Properties predicted by machine learning for materials that may not exist (not first-principles results):

Calculations on a bismuth sulfide (100)/boron arsenide (110) junction with ML-r2SCAN+rVV10 yield a shortest nearest-neighbour distance across the interface of 1.89 Å. Calculations on a copper aluminum disulfide (101)/indium phosphide (111)B junction with ML-r2SCAN+rVV10 yield a shortest nearest-neighbour distance across the interface of 2.21 Å. With ML-r2SCAN+rVV10, we obtain for a zinc germanium nitride (010)/tungsten carbide (10-10) junction a shortest nearest-neighbour distance across the interface of 1.44 Å. With ML-r2SCAN+rVV10, we obtain for a MgCu2(110)/cadmium cyanamide (01-12) junction a shortest nearest-neighbour distance across the interface of 2.01 Å. Calculations on a zirconium(10-11)/rhodium(111) junction with ML-r2SCAN+rVV10 yield a shortest nearest-neighbour distance across the interface of 2.48 Å. With ML-r2SCAN+rVV10, we obtain for a sodium chloride (100)/CuBSe2(110) junction a shortest nearest-neighbour distance across the interface of 2.90 Å. With ML-r2SCAN+rVV10, we obtain for a cesium(110)/Mn3Ga(001) junction, fit 2 a shortest nearest-neighbour distance across the interface of 3.47 Å. With ML-r2SCAN+rVV10, we obtain for a Mo3Te4(11-20)/gallium germanium telluride (0001) junction, fit 2 a shortest nearest-neighbour distance across the interface of 3.32 Å. With ML-r2SCAN+rVV10, we obtain for a LaRu2(110)/AlInN2(010) [wurtzite (10-10)] junction a shortest nearest-neighbour distance across the interface of 2.00 Å. With ML-r2SCAN+rVV10, we obtain for Fm-3m CaTe(100) on P63/m Si3N4(0001) a shortest nearest-neighbour distance across the interface of 2.33 Å. With ML-r2SCAN+rVV10, we obtain for F-43m AlSb(110) on Fd-3m LiZn(111) a shortest nearest-neighbour distance across the interface of 2.50 Å. Calculations on a ScPt(111)/magnesium boron nitride (10-10) junction with ML-r2SCAN+rVV10 yield a shortest nearest-neighbour distance across the interface of 2.03 Å.